Machine-learning estimates, not calculations

{"formula": "TiSb2 (112)/HgF2 (110)", "xc": "ML-predicted r2SCAN+rVV10", "remark": "this method failed a lab check: work of separation", "interface separation energy [J/m²]": 2.49}